Estimated by a model fitted to DFT

α-Al2O3, F_i defect immediately neighbouring substitutional Cl on the O site by surrogate HSE06 -> charge-conserving binding energy for Cl_O(+1) + F_i(-1) → Cl_O–F_i(0) 1.05 eV
HfZrO4 [Pc], nearest-neighbour pair of Ga occupying one Hf site and Ti substituting for Zr, an ordered alloy by surrogate HSE06 -> binding energy (positive if they attract) (Fermi level at the conduction band's bottom) -0.66 eV
zinc-blende SiC, Te on C's site next to interstitial Ni by surrogate HSE06 -> charge-conserving binding energy for Te_C(+2) + Ni_i(0) → Te_C–Ni_i(+2) 0.1 eV
h-BN, complex of Nb at a B site and a Cu_i interstitial by estimated HSE06 -> binding energy evaluated at the valence band's top -1.56 eV
cubic BAs [F-43m], nearest-neighbour configuration of one Mn atom in an interstitial position and an empty B lattice site by ML-estimated HSE06 -> binding energy in the neutral charge state 2.65 eV
HfO2 [Pca21], one Si atom in place of a host Hf atom as a nearest neighbour of Be on the Hf sublattice by ML-HSE06 -> binding energy at E_F = the host's own trapped hole's level 0.98 eV
wurtzite GaN, nearest-neighbour configuration of one Re atom in place of a host Ga atom and the N vacancy by surrogate HSE06 -> charge-conserving binding energy for Re_Ga(0) + v_N(+1) → Re_Ga–v_N(+1) 1.17 eV
InGaZnO4 [P2/m], F at a site normally held by O next to the Ta_Zn substitutional defect, an ordered alloy by ML-predicted HSE06 -> binding energy (positive if they attract) (between neutral defects) -0.34 eV
silicon, complex of Al on the Si site and a Mn_i interstitial by ML-predicted HSE06 -> binding energy (positive if they attract) (between neutral defects) 1.69 eV
monoclinic ZrO2, vacancy of O next to interstitial Fe by ML-predicted HSE06 -> binding energy (positive if they attract) (between neutral defects) 0.94 eV
β-Ga2O3 [C2/m], Ti_Ga-Cr_i pair by estimated HSE06 -> energy released by the reaction Ti_Ga(0) + Cr_i(+1) → Ti_Ga–Cr_i(+1) 0.18 eV
zinc-blende SiGe [F-43m], extra, interstitial K atom beside a Mg_Ge substitution, an ordered alloy by ML-estimated HSE06 -> stabilization energy of the pair in Mg_Ge(-2) + K_i(+1) → Mg_Ge–K_i(-1) 0.95 eV